Properties predicted by machine learning for possibly hypothetical materials.

Formula  Space group  Method  Electron band mass [m_e]
HfH2Br6  No. 15  ML-r²SCAN+rVV10  4